Machine-learning estimates, not calculations

{"compound": "4H-SiC", "system": "gallium–selenium complex (Ga_Si–Se_Si)", "method": "surrogate HSE06 hybrid DFT", "remark": "shallow levels aren't counted", "charge-state transition level (0/−1) referenced to the VBM [eV]": 2.62}
{"compound": "HfO2", "space_group": "Pca21", "system": "N on O's site next to interstitial Mn", "method": "ML-predicted HSE06 hybrid DFT", "pairing energy ((N_O–Mn_i)′′ from N_O′ + Mn_i′, > 0 is attractive) [eV]": 0.08}
{"compound": "β-Ga2O3", "system": "tin–lithium complex (Sn_Ga–Li_i)", "method": "ML-HSE06 hybrid DFT", "pairing energy (Fermi level at the host's own trapped hole's level, > 0 is attractive) [eV]": -0.39}
{"compound": "α-Al2O3", "space_group": "R-3c, no. 167", "system": "lithium–phosphorus complex (Li_Al–P_O)", "method": "estimated HSE06 hybrid DFT", "remark": "shallow levels aren't counted", "charge-state transition level (0/−1) referenced to the VBM [eV]": 3.13}
{"compound": "α-quartz SiO2", "space_group": "P3221, no. 154", "system": "iron–sulfur complex (Fe_Si–S_O)", "method": "ML-HSE06 hybrid DFT", "pairing energy (E_F at the VBM, > 0 is attractive) [eV]": 2.33}